# Neural-network predictions for known or invented materials (not simulated directly)

| Compound | Symmetry | Theory | Conduction-band spin-splitting coefficient α [eV Å] |
|---|---|---|---|
| H14PdC16IN3O4 | P-1 | ML-r2SCAN+SOC | 0.0000 |